ML-r2SCAN predicts that tetragonal Zr4Ta2ZnN7 in P4/mmm has a states at the Fermi level of 0.310 per eV per atom.